Estimated by a model fitted to DFT

| Formula | Space group | System | Method | Result |
|---|---|---|---|---|
| diamond cubic Si | Fd-3m | interstitial Co next to interstitial Li | ML-estimated HSE06 | binding energy (positive if they attract) (Fermi level at mid-gap) -0.28 eV |
| alpha-quartz SiO<sub>2</sub> | - | cadmium replacing silicon paired with carbon replacing silicon (CdSi–CSi) | ML-HSE06 | binding energy (positive if they attract) (C_Si(0) + Cd_Si(-2) → C_Si–Cd_Si(-2)) 0.89 eV |
| bixbyite In2O3 | Ia-3 | W on In's site next to a vacancy of O | ML-estimated HSE06 | binding energy (positive if they attract) (between neutral defects) 0.15 eV |
| hexagonal La2O3 | P-3m1 | Zr on La's site next to interstitial Li | ML-predicted HSE06 | binding energy (positive if they attract) (Fermi level at mid-gap) 0.28 eV |